Machine-learning estimates, not calculations

| formula | case | theory | migration barrier [eV] |
|---|---|---|---|
| WC-type TaN | V_Ta-mediated Br_Ta diffusion | ML-estimated DFT-r2SCAN | 3.54 |